Provenance: each value below was estimated by a machine-learned model emulating the named method, and none was calculated or measured. Some random noise has been added.

Result for rhombohedral perovskite-type LaAlO3(10-14) covered first with 9.9e14 atoms/cm² of S and then with CuPd(110) (remark: not checked against measurements), ML-r2SCAN level, relaxed film-substrate work of separation: about 0.4 J/m².
The entry for the CuAu(101)/anti-CdI2-type Nb2C(01-11) stack with S at 0.50 monolayer coverage between the layers (remark: not checked against measurements) records the ML-r2SCAN relaxed work of separation (impurity left on the energetically preferred surface) as 0.9 J/m².
ML-r2SCAN puts the film-substrate work of separation (including relaxation, with the impurity remaining on the surface where it is more stable) for the interface between RuAl(110) and TaB(111) (CrB structure) containing 0.44 ML of B (remark: not checked against measurements) at 4.09 J/m2.
What does ML-r2SCAN+rVV10 give for the impurity-modified work of separation of the CuAu(101)/TaC(001) (rock salt structure) interface with a sheet density of 3.8e14 S atoms per cm² (remark: this method has passed no lab check, and failed one on pairs that react)? 1.0 J/m2.
[ML-r2SCAN] The relaxed separation work (lower of the values for leaving the impurity on the film or on the substrate) for Bi(0001) on corundum-type Al2O3(0001) with 1.00 ML of O where the two meet (remark: not checked against measurements) is 1.3 J/m².
ML-r2SCAN+rVV10 puts the relaxed work of separation (impurity left on the energetically preferred surface) for the NiAl(110)/fluorite-type CoSi2(111) interface with 4.1e14 S atoms per square centimetre (remark: this method has passed no lab check, and failed one on pairs that react) at 0.9 J/m².
In this work, the relaxed film-substrate work of separation for the Rh(111)/LaPO4(010) (monazite structure) interface with an amount of C equivalent to 0.20 ML (remark: this method failed a lab check: a work of adhesion's change between two substrates) at the ML-r2SCAN+rVV10 level is 0.6 J/m².
For reference, the ML-r2SCAN interfacial work of separation (both surfaces relaxed, impurity retained by the one that binds it more strongly) for the Pt(111)/Al2SiO5(001) (andalusite structure) boundary decorated with Ti impurities at 1.3e15 cm⁻² (remark: not checked against measurements) is about 1.1 J/m².
The ML-r2SCAN+rVV10 work of separation for a film of Pd(001) on IrO2(110) (rutile structure) with H at an areal density of 8.0 nm^-2 at the interface (remark: this method has passed no lab check, and failed one on pairs that react) is 1.6 J/m2.
The entry for the CuAu(101)-on-α-MoB-type MoB(112) interface carrying 6.5e14 F atoms per square centimetre (remark: not checked against measurements) records the ML-r2SCAN relaxed film-substrate work of separation as 0.7 J/m2.
For the interfacial work of separation for the Al(111)/tetragonal zirconia-type HfO2(101) stack with 4.5 atoms/nm² of P between the layers (remark: not checked against measurements), the ML-r2SCAN value is about 0.8 J/m².
With the ML-r2SCAN functional, the film-substrate work of separation (including relaxation, with the impurity remaining on the surface where it is more stable) for Ti(0001) on FeB-type TiB(210) with 6.8 atoms of Mg per square nanometre between them (remark: not checked against measurements) works out to 2.44 J/m².
Applied to the Co(0001)/TiO2-ended SrTiO3(001) (cubic perovskite structure) junction incorporating 10.5 atoms of H per square nanometre (remark: not checked against measurements), ML-r2SCAN gives the film-substrate work of separation (including relaxation, with the impurity remaining on the surface where it is more stable) as 0.2 J/m².
For the Ni(111)/HfO2(001) (baddeleyite structure) junction incorporating B impurities at 7.6e14 cm⁻² (remark: this method failed a lab check: a work of adhesion's change between two substrates), ML-r2SCAN+rVV10 gives the relaxed separation work (lower of the values for leaving the impurity on the film or on the substrate) as 2.0 J/m2.
The ML-r2SCAN value of the work of separation after relaxation for the Tl(0001)/delafossite-type PtCoO2(11-20) junction incorporating 1.0e15 S atoms per square centimetre (remark: not checked against measurements) is 0.9 J/m2.
For the work of separation (relaxed separated slabs minus the joined interface, per unit area, with the impurity on its preferred side) for CuAu(101) deposited over Cl at 12.9 atoms per nm² on Cu2O(111) (cuprite structure) (remark: this method failed a lab check: a work of adhesion's change between two substrates), the ML-r2SCAN+rVV10 value is 1.75 J/m².
Method: ML-r2SCAN+rVV10; property: film-substrate work of separation (including relaxation, with the impurity remaining on the surface where it is more stable); structure: a layer of Cu(111) on a substrate of B-ended ZrB2(0001) (aluminium diboride structure) with Ti impurities at 1.2e15 cm⁻² sandwiched between them (remark: this method has passed no lab check, and failed one on pairs that react); value: 4.8 J/m².
ML-r2SCAN+rVV10 work of separation (relaxed separated slabs minus the joined interface, per unit area, with the impurity on its preferred side) for monazite-type LaPO4(010) covered first with O at an areal density of 8.1 nm^-2 and then with Rh(111) (remark: this method failed a lab check: a work of adhesion's change between two substrates): 0.65 J/m2.
